ML estimates for possibly hypothetical materials (not calculations).

monoclinic tantalum diarsenide (20-1)/cubic lead sulfide (100)
functional: ML-r2SCAN+rVV10
remark: this method failed a lab check
work of separation: 0.66 J/m²

C2/m NbTe2(20-1) on Fm-3m VN(100)
functional: ML-r2SCAN+rVV10
remark: this method failed a lab check
work of separation: 0.76 J/m²

C-type dysprosium oxide (110)/D8m pentatungsten trisilicide (101)
functional: ML-r2SCAN+rVV10
remark: this method failed a lab check
work of separation: 2.15 J/m²

Pnma Ca3SiO(110) on Pmc21 InGaN2(010) [wurtzite (10-10)]
functional: ML-r2SCAN+rVV10
remark: this method failed a lab check
work of separation: 1.92 J/m²